At the ML-r2SCAN+U+rVV10 level, the (001) surface plane of Ga2Cr3F8 (gallium chromium fluoride) (P-1) (from the bulk band edges) shows an ionization potential (IP) of 4.97 eV.

At the ML-r2SCAN level, Ti13Al4C12O5 (Immm) shows a bulk modulus B0 of 236 GPa.

According to ML-r2SCAN+rVV10, Rb3Y3MgBe2Se9 (Cmcm) has an effective hole mass of 0.88 m_e.

According to ML-HSE06 + spin-orbit coupling, a GaP/In0.75Al0.25As0.0625P0.9375 heterostructure, coherently strained to (001)-oriented InP (remark: this method failed a lab check) has a conduction band discontinuity ΔEc (positive if higher in the second layer) of 0.28 eV.